Calculated results with some random noise added

Compound, Space group, System, Functional, Remark, Result
monoclinic ZrO2, -, Hf on Zr's site next to Ti on Zr's site, approximate HSE06, -, "energy lowering upon pairing, Hf_Zr(0) + Ti_Zr(-2) → Hf_Zr–Ti_Zr(-2) -0.03 eV"
4H-SiC, P63mc, "P on Si's site next to vanadium (V, which isn't a vacancy) on Si's site", approximate HSE06, -, "Eb for n-type limit, EF = Ec (positive if bound) 0.43 eV"
monoclinic HfO2, -, Nb_Hf substitutional defect directly beside the F_O substitutional defect, approximate HSE06, some electrons of F_O–Nb_Hf(-3) may be the host's own, binding energy associated with F_O(-1) + Nb_Hf(-1) + e⁻ → F_O–Nb_Hf(-3) 0.49 eV
β-Ga2O3, -, Cl on O's site next to S on O's site, approximate HSE06, -, binding energy for Cl_O(+1) + S_O(0) → Cl_O–S_O(+1) 0.08 eV